Estimates for ideal, clean interfaces

α-Cr2O3(0001) with an orthorhombic Ag2O3(110) overlayer
functional: ML-estimated r²SCAN+rVV10
interfacial work of separation: 1.36 J m-2

scheelite CaWO4(112) with a cubic CoSi2(111) overlayer
functional: ML-estimated r²SCAN+rVV10
remark: this method failed a lab check: work of separation
interfacial work of separation: 0.77 J m-2

hexagonal BaAgSb(11-20) with a tetragonal VNi3(101) overlayer
functional: ML-estimated r²SCAN+rVV10
remark: this method failed a lab check: work of separation
interfacial work of separation: 2.5 J m-2

cubic GeTe(100) with a bcc Cs(100) overlayer
functional: ML-estimated r²SCAN+rVV10
remark: this method failed a lab check: work of separation
interfacial work of separation: 0.56 J m-2

Pm-3m LaZn(110) on I4/mmm Ca4P2O(001)
functional: ML-estimated r²SCAN+rVV10
remark: this method failed a lab check: work of separation
interfacial work of separation: 1 J m-2

tetragonal PtS(001) with a β-Mo2N(001) overlayer
functional: ML-estimated r²SCAN+rVV10
remark: this method failed a lab check: work of separation
interfacial work of separation: 2.09 J m-2

trigonal BiPO4(10-10) with a hexagonal TiSe(10-10) overlayer
functional: ML-estimated r²SCAN+rVV10
remark: this method failed a lab check: work of separation
interfacial work of separation: 1.28 J m-2

trigonal Ta2C(0001) with a monoclinic Co2Al9(101) overlayer
functional: ML-estimated r²SCAN+rVV10
interfacial work of separation: 4.5 J m-2

fcc Au(100) with a tetragonal V3B2(100) overlayer
functional: ML-estimated r²SCAN+rVV10
interfacial work of separation: 4.04 J m-2

rhombohedral KYS2(10-14) with a TiO2(101) (P42/mnm) overlayer
functional: ML-estimated r²SCAN+rVV10
interfacial work of separation: 0.75 J m-2

Pb(111) on HfO2(111) (baddeleyite structure)
functional: ML-estimated r²SCAN+rVV10
remark: this method failed a lab check: a work of adhesion's change between two substrates
interfacial work of separation: 0.46 J m-2

P4/nmm CaHBr(001) on P-4m2 CdZnTe2(001) [zincblende (100)]
functional: ML-estimated r²SCAN+rVV10
interfacial work of separation: 0.16 J m-2

Cu3Au(111)/TiO2-terminated SrTiO3(001) stack
functional: ML-estimated r²SCAN+rVV10
remark: this method failed a lab check: a work of adhesion's change between two substrates
interfacial work of separation: 1.11 J m-2

Cmc21 Ge2ON2(110) on P21/m HfSe3(001)
functional: ML-estimated r²SCAN+rVV10
interfacial work of separation: 0.37 J m-2

monoclinic MgWO4(010) with a tetragonal SnO2(100) overlayer
functional: ML-estimated r²SCAN+rVV10
interfacial work of separation: 0.66 J m-2

rhombohedral Pt2Te3(0001) with a cubic DyH2(110) overlayer
functional: ML-estimated r²SCAN+rVV10
interfacial work of separation: 1.16 J m-2

cubic Rb2S(111) with a cubic ZrB12(111) overlayer
functional: ML-estimated r²SCAN+rVV10
remark: this method failed a lab check: work of separation
interfacial work of separation: 0.63 J m-2

cubic TiIr3(111) with a pyrite-type PdSb2(111) overlayer
functional: ML-estimated r²SCAN+rVV10
interfacial work of separation: 3 J m-2

tetragonal NbAs(001) with a hexagonal Co(10-10) overlayer
functional: ML-estimated r²SCAN+rVV10
interfacial work of separation: 4.3 J m-2

hexagonal Nd(0001) with a monoclinic CoGe(001) overlayer
functional: ML-estimated r²SCAN+rVV10
interfacial work of separation: 3.61 J m-2

orthorhombic Si2CN4(100) with a hexagonal LiPd(0001) overlayer
functional: ML-estimated r²SCAN+rVV10
remark: this method failed a lab check: work of separation
interfacial work of separation: 1.87 J m-2

trigonal MgBr2(0001) with a rhombohedral As(0001) overlayer
functional: ML-estimated r²SCAN+rVV10
remark: this method failed a lab check: work of separation
interfacial work of separation: 0.26 J m-2

orthorhombic NbB(010) with a hcp Er(10-10) overlayer
functional: ML-estimated r²SCAN+rVV10
interfacial work of separation: 3.47 J m-2

orthorhombic BaAu2P4(001) with a tetragonal Pt3Ge(112) overlayer
functional: ML-estimated r²SCAN+rVV10
remark: this method failed a lab check: work of separation
interfacial work of separation: 2.06 J m-2